# A fitted model's guesses for known or invented materials (not first-principles results)

When amorphous Al73Ta24Hf3 oxide is calculated with ML-r2SCAN with HSE06's shift (remark: a learned potential made the glass; this method failed a lab check), the estimated Eg (Tauc) is 5.04 eV.

When melt-quenched amorphous HfZrOxNy (Hf:Zr = 75:25, O:N = 27:73) is calculated with ML-r2SCAN with HSE06's shift (remark: a learned potential made the glass; this method failed a lab check), the estimated Eg (Tauc) is 2.82 eV.

We ran ML-r2SCAN with HSE06's shift on melt-quenched amorphous As0.27Te0.36Se0.37 (remark: a learned potential made the glass; this method failed a lab check) and found that its estimated Eg (Tauc) is 0.94 eV.

We ran ML-r2SCAN with HSE06's shift on melt-quenched amorphous Bi0.54Nb0.35Sc0.11O1.85 (remark: a learned potential made the glass; this method failed a lab check) and found that its estimated Eg (Tauc) is 3.68 eV.

We ran ML-r2SCAN with HSE06's shift on Al0.47Ba0.42Si0.11Ox glass (remark: a learned potential made the glass; this method failed a lab check) and found that its estimated Eg (Tauc) is 5.25 eV.

We ran ML-r2SCAN with HSE06's shift on melt-quenched amorphous Hf0.94B0.06O1.97 (remark: a learned potential made the glass; this method failed a lab check) and found that its estimated Eg (Tauc) is 5.48 eV.

When amorphous Al76Sb24 oxynitride with 50% N is calculated with ML-r2SCAN with HSE06's shift (remark: a learned potential made the glass; this method failed a lab check), the estimated Eg (Tauc) is 3.31 eV.

We ran ML-r2SCAN with HSE06's shift on amorphous Zr26Se22Te52 (remark: a learned potential made the glass; this method failed a lab check) and found that its estimated Eg (Tauc) is 1.11 eV.

We ran ML-r2SCAN with HSE06's shift on melt-quenched amorphous Hf0.18Si0.64Te0.1Se0.08 (remark: a learned potential made the glass; this method failed a lab check) and found that its estimated Eg (Tauc) is 1.54 eV.

When amorphous Al oxynitride with 70% N is calculated with ML-r2SCAN with HSE06's shift (remark: a learned potential made the glass; this method failed a lab check), the estimated Eg (Tauc) is 3.94 eV.

When amorphous P56Co27Si17 oxynitride with 70% N is calculated with ML-r2SCAN with HSE06's shift (remark: a learned potential made the glass; this method failed a lab check), the estimated Eg (Tauc) is 3.67 eV.

When amorphous Ge27As9S37Te27 is calculated with ML-r2SCAN with HSE06's shift (remark: a learned potential made the glass; this method failed a lab check), the estimated Eg (Tauc) is 1.03 eV.